ML-r2SCAN meta-GGA predicts that a Ru₂Fe₃Si₃(101̄1) slab [P6₃/mcm, #193] has a work function of 4.57 eV.
ML-r2SCAN meta-GGA gives an Al₂Ba₃O₇(110) slab [I4/mmm, #139] a work function of 5.16 eV.
ML-rev-vdW-DF2 gives a Cu₂Y₂S₃(0001) slab [R3̄m, #166] a work function of 4.29 eV.
ML-r2SCAN+rVV10 predicts that a Sc₉P₉Os₃Ru₂Rh₄(132) slab [Pnma, #62] has a work function of 4.04 eV.
ML-r2SCAN meta-GGA predicts that an Ag₄Hf(101) slab [I4/m, #87] has a work function of 4.40 eV.
ML-r2SCAN meta-GGA gives an Al₂ErSi(100) slab [Pnma, #62] a work function of 3.99 eV.
ML-r2SCAN meta-GGA predicts that the (100) surface of Fe3Ga [I4/mmm] has a work function of 4.61 eV.
ML-r2SCAN+rVV10 gives a Pt₂Ir₆Ga₃Mg(121) slab [Imm2, #44] a work function of 5.01 eV.
ML-r2SCAN+rVV10 predicts that a Ti₄YTe₄(100) slab [I4/m, #87] has a work function of 3.57 eV.
ML-r2SCAN meta-GGA gives the (0001) surface of GdNb4Se8 [P63/mmc] a work function of 2.96 eV.
ML-r2SCAN meta-GGA gives the (120) surface of Li3Mo15Se19 [P21/m] a work function of 5.25 eV.
ML-r2SCAN meta-GGA predicts that the (103) surface of FAu [P4/nmm] has a work function of 6.15 eV.
ML-r2SCAN meta-GGA gives a Mg₄SrSi₃(113) slab [P4/mmm, #123] a work function of 3.73 eV.
ML-DFT-LDA predicts that a Ta₆Pd₂N₅(0001) slab [P3̄m1, #164] has a work function of 4.66 eV.
ML-DFT (PBEsol) gives a Sn₉Ni₃Co₉Zr₈Sc(0001) slab [P31m, #157] a work function of 3.66 eV.
ML-r2SCAN meta-GGA gives a Ni₃Co₃V₂(111) slab [Pmmm, #47] a work function of 4.70 eV.
ML-r2SCAN meta-GGA gives a (114)-oriented surface of hafnium monosilicide (HfSi) [I4₁/amd, #141] a work function of 3.89 eV.
ML-r2SCAN meta-GGA predicts that an YGdO₂(0001) slab [R3̄m, #166] has a work function of 3.40 eV.
ML-r2SCAN meta-GGA gives an Y₄O₃S(201) slab [Cmmm, #65] a work function of 2.14 eV.
ML-r2SCAN meta-GGA predicts that the (100) surface of CaAuGe2 [Immm] has a work function of 3.99 eV.
ML-r2SCAN meta-GGA gives a V₃Mn(001) slab [P4/nmm, #129] a work function of 3.69 eV.
ML-r2SCAN+rVV10 predicts that a PdLa₅Te₄(110) slab [I4/mmm, #139] has a work function of 2.88 eV.
ML-r2SCAN meta-GGA gives a Fe₂DyB₂(011̄2) slab [P3̄m1, #164] a work function of 3.63 eV.
ML-DFT-LDA predicts that the (11-20) surface of Ba2Rh2Ga [R-3m] has a work function of 2.84 eV.
ML-DFT-LDA predicts that an AgFe₂Sc₈(010) slab [Imm2, #44] has a work function of 3.41 eV.
ML-r2SCAN meta-GGA predicts that a PtV(010) slab [Pmma, #51] has a work function of 4.72 eV.
ML-r2SCAN meta-GGA gives a NiCo₅(010) slab [Cm, #8] a work function of 4.72 eV.
ML-r2SCAN meta-GGA gives an Ir₉Ca₄O₂₇(0001) slab [P3̄m1, #164] a work function of 6.18 eV.
ML-r2SCAN meta-GGA gives a SnIr₆MgB(110) slab [F4̄3m, #216] a work function of 4.71 eV.
ML-r2SCAN meta-GGA gives the (10-14) surface of Ho2W3C3 [R-3m] a work function of 3.52 eV.
ML-r2SCAN meta-GGA gives an Al₃NiFeSc(213̄0) slab [P6₃mc, #186] a work function of 4.03 eV.
ML-r2SCAN meta-GGA gives an AlGa₂La₂(312̄) slab [C2/m, #12] a work function of 3.33 eV.